Machine-learning estimates, not calculations

## SiC, Ti substituting C and migrating via a C vacancy carrying total charge -4, 3C
ML-predicted r2SCAN results
migration energy: 4.22 eV